Estimates, from a fitted model

# ML-estimated bandgap [eV]; ML-estimated formation enthalpy [eV/at.]; ML-estimated characteristic Debye temperature [kelvins]
AgIn₂Te₂.₉₅S₀.₀₅I | 1.32 -0.38 140
LaCsSiS₄ | 4.03 -1.7 208
VCrMoTe0.42S6.58 [P-1] | 0.86 -0.74 273
CuGa₀.₇Pb₀.₃Te₂ [I4̄2d, no. 122] | 0.85 -0.31 197
Mn₀.₉₇P₄S₀.₀₃ | 0.25 -0.36 701
V₂KBr₃O₁₃ | 2.40 -0.9 270
La2W0.5Re0.5S5 | 1.24 -1.8 256
Gd₃.₄₉Sc₀.₅₁S₆ | 2.05 -2.3 289
Sr3Cu2Cl2O4 | 1.45 -2.3 351
BaIn₀.₂Ga₁.₈SnSe₆ | 2.09 -1.0 197
Al₀.₉In₀.₁P [P6₃mc, no. 186] | 2.49 -0.72 478
Bi₀.₈Sb₀.₂SeI | 1.35 -0.34 128
BSbO₄ | 4.13 -2.0 503
Y₂Ca₃N₄ | 2.25 -1.4 476
Li₀.₉₅K₀.₀₅CaGaF₆ | 10.19 -3.5 418
BiI₀.₁₆Br₀.₈₄ | 0.27 -0.47 108
PdSe₆Br₁.₈₈Cl₀.₁₂ [P1̄, no. 2] | 1.41 -0.17 149
Ag2Cu0.15Zn0.85GeS4 | 2.40 -0.47 255
V₂BaSO₈ | 1.94 -2.5 363
Ti0.66Zr0.34O2 | 3.50 -3.4 623
CuGa₉Te₁₄ | 1.07 -0.46 202
PtBiCuSe₃ | 0.55 -0.36 178
Sr₀.₉Ba₀.₁BiClO₂ | 3.53 -2.2 223
Sr2HfMnO6 | 2.34 -3.1 509
Zr₃AsO₄F₃ | 2.14 -3.4 394
W₃ZnFeSe₈ [P6₃mc, no. 186] | 0.89 -0.56 235
Mo0.03W0.97S2 [P-6m2] | 2.13 -0.9 261
Sr₂Ga₀.₈B₁.₂O₅ | 5.29 -3.0 405
Cd₂Os₁.₉Nb₀.₁O₇ [Fd3̄m, no. 227] | 0.15 -1.3 423
MnBa₃S₄ | 2.65 -2.1 240
Sn₀.₈₄Ta₀.₁₆O₂ | 4.09 -2.2 530
SrNi(SeO3)2 | 3.75 -1.6 332